* amorphous Y44Zr28Si28 oxide: ML-r²SCAN (remark: a learned potential made the glass) εs 15.3
* MgCr₂Ga₄S₈O₄ in Cc, #9: ML-r²SCAN G 23.2 GPa